Estimated by a model fitted to DFT

ML-HSE06 run on HfZrO4 [Pc], Ca_Hf-C_i pair, an ordered alloy (remark: shallow levels aren't counted) finished: energy of the -2/-4 transition above the valence band top = 4.07 eV
ML-estimated HSE06 run on monoclinic ZrO2, Mg_Zr-Si_O pair (remark: shallow levels aren't counted) finished: ε(+6/+4) above the valence band maximum = 0.7 eV